Zr–As–Se–S glass (29 at.% Zr, 21 at.% As, 33 at.% Se and 17 at.% S) / ML-r2SCAN with HSE06's shift (remark: a learned potential made the glass; this method failed a lab check) / estimated E_Tauc: 1.80 eV
amorphous Hf64Al23Ti13 oxide / ML-r2SCAN with HSE06's shift (remark: a learned potential made the glass; this method failed a lab check) / estimated E_Tauc: 4.32 eV